| compound | space group | case | method | remark | result |
|---|---|---|---|---|---|
| orthorhombic Ag3NbTe2S2 | Cmm2, No. 35 | vacant niobium site (Va_Nb) | ML-r2SCAN+rVV10 with HSE06 band edges | further charges may be stable | (0/-) level relative to the valence band maximum 0.75 eV |
| NaCaF4 | P21/c | - | ML-r2SCAN+rVV10 | - | hole mass 11.6 m_e |
| amorphous 57.9ZrO2–36.8ZnO–5.3Ga2O3 (mol%) | - | - | ML-DFT (r2SCAN) | a learned potential made the glass | dielectric constant κ (static) 19.8 |
| monoclinic Cs3KCu2As2 | Pm, No. 6 | - | ML-DFT (r2SCAN) | - | predicted energy band gap 1.13 eV |
| amorphous As26Ge24Si10Ga37Se3 | - | - | ML-r2SCAN+D3 | a learned potential made the glass | formation energy -0.28 eV atom⁻¹ |
| Ba3ZnPtO6 | R-3c | - | ML-DFT (r2SCAN) | - | average linear thermal expansion coefficient at room temperature 13.3 ppm/K |
| orthorhombic ZnSO4 (zinc sulfate) | Pnma, No. 62 | vacant oxygen site (Va_O), in the growth limit that most favours this defect | ML-r2SCAN with HSE06 band edges | further charges may be stable | formation energy ΔEf with the Fermi level at the center of the bandgap 1.13 eV |
| monolayer MoS2 on IrTe2 | - | - | ML-r2SCAN+rVV10 | - | Wad (unrelaxed) 0.30 J m-2 |